A fitted model's guesses for possibly hypothetical materials (not simulated directly).

Calculations on ZnGa2SiN4 (space group I-42m) (temperature: 300) with ML-r2SCAN+rVV10 yield a mean lattice thermal conductivity with one isotope of each element at 300 K by the Boltzmann equation in r2SCAN of 88 W/(m K).
With ML-r2SCAN+U, we obtain for Rb3MoF8 (space group Cmc2_1) (at T = 300 K) an isotopically pure lattice thermal conductivity of 0.59 W/(m K).
With ML-r²SCAN, we obtain for YHf3N5 (space group I422) (temperature: 300) a mean lattice thermal conductivity with one isotope of each element at 300 K by the Boltzmann equation in r2SCAN of 10.8 W/(m K).
With ML-r2SCAN+rVV10, we obtain for K2MnTiAs2 (space group Ibam) (at 300 K) an isotopically pure lattice thermal conductivity of 3.9 W/(m K).
With ML-r2SCAN+rVV10, we obtain for MgAl2Se4 (space group P-3m1) a mean lattice thermal conductivity with one isotope of each element at 300 K by the Boltzmann equation in r2SCAN of 10.5 W/(m K).
Calculations on ErY2CuO6 (space group P-6c2) (at T = 300 K) with ML-r²SCAN yield an isotopically pure lattice thermal conductivity of 6.5 W/(m K).
With ML-r²SCAN, we obtain for Cu2TiO4 (space group P4322) a mean lattice thermal conductivity with one isotope of each element at 300 K by the Boltzmann equation in r2SCAN of 7.0 W/(m K).
With ML-r²SCAN, we obtain for zinc metaphosphate (ZnP2O6) (space group C2/c) (at T = 300 K) an isotopically pure lattice thermal conductivity of 3.9 W/(m K).